Output of a DFT surrogate for materials that may not exist (not calculations)

According to an ML model of a dielectric-dependent hybrid with spin–orbit coupling, K0.5Na0.5TaO3/SrZrO3 on PrScO3(001) (remark: this method failed a lab check) has an E_v(K0.5Na0.5TaO3) - E_v(SrZrO3) of 0.40 eV.

According to an ML model of a dielectric-dependent hybrid with spin–orbit coupling, BaTiO3/SrZr0.5Sn0.5O3 on K0.5Na0.5TaO3(001) (remark: this method failed a lab check) has an E_v(BaTiO3) - E_v(SrZr0.5Sn0.5O3) of 1.01 eV.

According to an ML model of a dielectric-dependent hybrid with spin–orbit coupling, the NaNbO3/KTaxNb1−xO3 (x = 0.75) heterojunction, (001) orientation, at the in-plane lattice constant of SrTiO3 (remark: this method failed a lab check) has an E_v(NaNbO3) - E_v(KTa0.75Nb0.25O3) of 0.04 eV.

At the ML model of a dielectric-dependent hybrid with spin–orbit coupling level, CaTiO3/BaTiO3 on PbTiO3(001) (remark: this method failed a lab check) shows an E_v(CaTiO3) - E_v(BaTiO3) of -0.22 eV.

According to an ML model of a dielectric-dependent hybrid with spin–orbit coupling, the β-AlGaO3/β-AlxIn1−xGaO3 (x = 0.75) heterojunction, (−201) orientation, at the in-plane lattice constant of β-Al0.25Ga1.75O3 (remark: this method failed a lab check) has an E_v(β-AlGaO3) - E_v(β-Al0.75In0.25GaO3) of -0.26 eV.

According to an ML model of a dielectric-dependent hybrid with spin–orbit coupling, the BiGaxSc1−xO3 (x = 0.75)/YInxLu1−xO3 (x = 0.75) heterojunction, (001) orientation, at the in-plane lattice constant of SrZr0.75Ge0.25O3 (remark: this method failed a lab check) has an E_v(BiGa0.75Sc0.25O3) - E_v(YIn0.75Lu0.25O3) of 0.57 eV.

According to an ML model of a dielectric-dependent hybrid with spin–orbit coupling, the β-(AlxIn1−x)2O3 (x = 0.75)/β-AlGaO3 heterojunction, (010) orientation, at the in-plane lattice constant of β-Al0.5In0.25Ga1.25O3 (remark: this method failed a lab check) has an E_v(β-Al1.5In0.5O3) - E_v(β-AlGaO3) of -0.25 eV.

At the ML model of a dielectric-dependent hybrid with spin–orbit coupling level, KTaO3/NaTa0.5Sb0.5O3 on LaAl0.75Y0.25O3(001) (remark: this method failed a lab check) shows an E_v(KTaO3) - E_v(NaTa0.5Sb0.5O3) of 0.50 eV.

At the ML model of a dielectric-dependent hybrid with spin–orbit coupling level, the β-Ga2O3/β-(InxGa1−x)2O3 (x = 0.25) heterojunction, (−201) orientation, at the in-plane lattice constant of β-Al0.25Ga1.75O3 (remark: this method failed a lab check) shows an E_v(β-Ga2O3) - E_v(β-In0.5Ga1.5O3) of -0.34 eV.

According to an ML model of a dielectric-dependent hybrid with spin–orbit coupling, the KTaxNb1−xO3 (x = 0.5)/CaTiO3 heterojunction, (001) orientation, at the in-plane lattice constant of La0.5Y0.5ScO3 (remark: this method failed a lab check) has an E_v(KTa0.5Nb0.5O3) - E_v(CaTiO3) of -0.08 eV.

According to an ML model of a dielectric-dependent hybrid with spin–orbit coupling, the SrHfO3/LaScO3 heterojunction, (001) orientation, at the in-plane lattice constant of Sr0.5Pb0.5Sn0.5Ti0.5O3 (remark: this method failed a lab check) has an E_v(SrHfO3) - E_v(LaScO3) of -0.54 eV.

At the ML model of a dielectric-dependent hybrid with spin–orbit coupling level, the K0.5Na0.5Ta0.75Nb0.25O3/LaGaO3 heterojunction, (001) orientation, at the in-plane lattice constant of BiAl0.75Sc0.25O3 (remark: this method failed a lab check) shows an E_v(K0.5Na0.5Ta0.75Nb0.25O3) - E_v(LaGaO3) of -0.09 eV.

At the ML model of a dielectric-dependent hybrid with spin–orbit coupling level, KNbO3/SrHf0.25Ti0.75O3 on BiScO3(001) (remark: this method failed a lab check) shows an E_v(KNbO3) - E_v(SrHf0.25Ti0.75O3) of 0.11 eV.

According to an ML model of a dielectric-dependent hybrid with spin–orbit coupling, the β-(InxGa1−x)2O3 (x = 0.125)/β-(AlxGa1−x)2O3 (x = 0.375) heterojunction, (−201) orientation, at the in-plane lattice constant of β-Al1.25Ga0.75O3 (remark: this method failed a lab check) has an E_v(β-In0.25Ga1.75O3) - E_v(β-Al0.75Ga1.25O3) of 0.32 eV.

According to an ML model of a dielectric-dependent hybrid with spin–orbit coupling, the SrxPb1−xHfO3 (x = 0.5)/KNbTe3 heterojunction, (001) orientation, at the in-plane lattice constant of PrScO3 (remark: this method failed a lab check) has an E_v(Sr0.5Pb0.5HfO3) - E_v(KNbTe3) of 0.43 eV.

According to an ML model of a dielectric-dependent hybrid with spin–orbit coupling, the BiScO3/SrHfO3 heterojunction, (001) orientation, at the in-plane lattice constant of Ba0.5Ca0.5SnO3 (remark: this method failed a lab check) has an E_v(BiScO3) - E_v(SrHfO3) of 1.21 eV.

At the ML model of a dielectric-dependent hybrid with spin–orbit coupling level, the β-Ga2O3/β-(AlxGa1−x)2O3 (x = 0.75) heterojunction, (001) orientation, at the in-plane lattice constant of β-Al1.25Ga0.75O3 (remark: this method failed a lab check) shows an E_v(β-Ga2O3) - E_v(β-Al1.5Ga0.5O3) of 0.29 eV.

At the ML model of a dielectric-dependent hybrid with spin–orbit coupling level, the BaTiO3/Sr0.5Ca0.5Sn0.25Ti0.75O3 heterojunction, (001) orientation, at the in-plane lattice constant of YInO3 (remark: this method failed a lab check) shows an E_v(BaTiO3) - E_v(Sr0.5Ca0.5Sn0.25Ti0.75O3) of 0.36 eV.

At the ML model of a dielectric-dependent hybrid with spin–orbit coupling level, the β-(AlxGa1−x)2O3 (x = 0.75)/β-(AlxGa1−x)2O3 (x = 0.625) heterojunction, (001) orientation, at the in-plane lattice constant of β-Ga2O3 (remark: this method failed a lab check) shows an E_v(β-Al1.5Ga0.5O3) - E_v(β-Al1.25Ga0.75O3) of -0.08 eV.

At the ML model of a dielectric-dependent hybrid with spin–orbit coupling level, the Ba0.5Pb0.5Zr0.25Hf0.75O3/PbHfxSn1−xO3 (x = 0.5) heterojunction, (001) orientation, at the in-plane lattice constant of CaHfO3 (remark: this method failed a lab check) shows an E_v(Ba0.5Pb0.5Zr0.25Hf0.75O3) - E_v(PbHf0.5Sn0.5O3) of -0.06 eV.

At the ML model of a dielectric-dependent hybrid with spin–orbit coupling level, the KNbxSb1−xO3 (x = 0.25)/K0.5Na0.5Ta0.25Nb0.75O3 heterojunction, (001) orientation, at the in-plane lattice constant of PrScO3 (remark: this method failed a lab check) shows an E_v(KNb0.25Sb0.75O3) - E_v(K0.5Na0.5Ta0.25Nb0.75O3) of -0.34 eV.

According to an ML model of a dielectric-dependent hybrid with spin–orbit coupling, the β-Al0.25In0.5Ga1.25O3/β-AlxIn1−xGaO3 (x = 0.75) heterojunction, (−201) orientation, at the in-plane lattice constant of β-Ga2O3 (remark: this method failed a lab check) has an E_v(β-Al0.25In0.5Ga1.25O3) - E_v(β-Al0.75In0.25GaO3) of 0.33 eV.

According to an ML model of a dielectric-dependent hybrid with spin–orbit coupling, Ca0.5Pb0.5SnO3/NaSbO3 on LaScO3(001) (remark: this method failed a lab check) has an E_v(Ca0.5Pb0.5SnO3) - E_v(NaSbO3) of 1.14 eV.

According to an ML model of a dielectric-dependent hybrid with spin–orbit coupling, LaAl0.75Lu0.25O3/Ba0.5Pb0.5HfO3 on BiScO3(001) (remark: this method failed a lab check) has an E_v(LaAl0.75Lu0.25O3) - E_v(Ba0.5Pb0.5HfO3) of -0.23 eV.